Machine-learning estimates, not calculations

Q: What does estimated HSE06 give for Ag replacing a Hf atom next to a Co_i interstitial in polar orthorhombic HfO2 (remark: shallow levels aren't counted)?
A: The E(0/-1) − E_VBM is 2.23 eV.

Q: What does ML-estimated HSE06 give for a nearest-neighbor pair of interstitial nickel and substitutional aluminum on the carbon sublattice in 3C-SiC (remark: shallow levels aren't counted)?
A: The 0/-1 ionization level above the VBM is 1.91 eV.